SrBi2NiSe5 in C2/m, monoclinic, selenium interstitial, in the growth limit that most favours this defect | ML-r²SCAN with HSE06 band edges (remark: further charges may be stable) | formation energy with Fermi level in mid gap: 1.02 eV
TiSn3O8 in Immm, orthorhombic, aluminum dopant on a titanium site, in the growth limit that most favours this defect | ML-r²SCAN with HSE06 band edges (remark: further charges may be stable) | formation energy with Fermi level in mid gap: 0.52 eV
Cu2CdSiSeS3 in Pmn2_1, orthorhombic, chromium dopant on a cadmium site | an ML model of the study of a defect (r²SCAN+rVV10, against HSE06's band edges) (remark: further charges may be stable) | defect's formation energy in mid-gap, under the growth that favours it: 0.91 eV
GeAsSe in C2/m, monoclinic, chlorine dopant on a selenium site, in the growth limit that most favours this defect | ML-r²SCAN+rVV10 with HSE06 band edges (remark: further charges may be stable) | formation energy with Fermi level in mid gap: 1.00 eV
CaYAgTe3 in P2_1/m, monoclinic, lanthanum dopant on a calcium site, in the growth limit that most favours this defect | ML-r²SCAN+rVV10 with HSE06 band edges (remark: further charges may be stable) | formation energy with Fermi level in mid gap: 0.14 eV
Sr14MgBe11N18 in P2/c, Te on N's site, in the growth that favours it most | ML-r²SCAN with HSE06 band edges (remark: further charges may be stable) | formation energy with Fermi level in mid gap: 2.78 eV
BaNb2O6 in C2/m, interstitial Nb, in the growth that favours it most | ML-r²SCAN with HSE06 band edges (remark: further charges may be stable) | formation energy with Fermi level in mid gap: -1.22 eV
YGaO3 in Pnma, orthorhombic, manganese dopant on an yttrium site, in the growth limit that most favours this defect | ML-r²SCAN with HSE06 band edges (remark: further charges may be stable) | formation energy with Fermi level in mid gap: 1.15 eV
ordered Mg0.5Cd0.5Se in P-4m2, tetragonal, mercury dopant on a cadmium site, in the growth limit that most favours this defect | ML-r²SCAN+rVV10 with HSE06 band edges (remark: further charges may be stable) | formation energy with Fermi level in mid gap: 0.14 eV
BaPuS3 in P-3m1, trigonal, aluminum dopant on a plutonium site, in the growth limit that most favours this defect | ML-r²SCAN+rVV10 with HSE06 band edges (remark: further charges may be stable) | formation energy with Fermi level in mid gap: 1.32 eV
SrTiSiO5 in C2/c, monoclinic, antimony dopant on a titanium site, in the growth limit that most favours this defect | ML-r²SCAN with HSE06 band edges (remark: further charges may be stable) | formation energy with Fermi level in mid gap: -1.03 eV
Mg3Hg2Mo5PtO20 in P4/mmm, tetragonal, oxygen interstitial, in the growth limit that most favours this defect | ML-r²SCAN with HSE06 band edges (remark: further charges may be stable) | formation energy with Fermi level in mid gap: 1.65 eV